Predictions of a model fitted to DFT for known or invented materials

Crystal; Symmetry; Functional; Hole effective mass [m₀]
Na7BeO14F9; P-3m1; ML-r2SCAN+rVV10; 15.5